Estimated by a model fitted to DFT

Crystal & Method & Remark & Work of separation [J/m²] \\
\hline
L12 NbIr3(110)/hexagonal Ta4AlC3(0001) interface & ML-predicted r2SCAN+rVV10 & - & 6.2 \\
cubic SrZrO3(110)/tetragonal MnF2(110) interface & ML-predicted r2SCAN+rVV10 & - & 1.4 \\
cubic ZrIr3(100)/defect chalcopyrite ZnAl2Te4(100) interface & ML-predicted r2SCAN+rVV10 & this method failed a lab check: work of separation & 2.7 \\
Pu2C3-type Y2C3(100)/orthorhombic Cs2Se3(010) interface & ML-predicted r2SCAN+rVV10 & this method failed a lab check: work of separation & 1.4 \\